Machine-learning estimates, not calculations

We ran ML-r²SCAN+rVV10 on the Rh2P(111)/LaH2(111) interface and found that its separation work is 2.88 J m-2.